Rough figures, taken from calculations and perturbed at random

According to approximate r2SCAN meta-GGA, migration of the H interstitial in zinc-blende ZnS (singly positive) has a migration barrier (in all three dimensions) of 0.72 eV.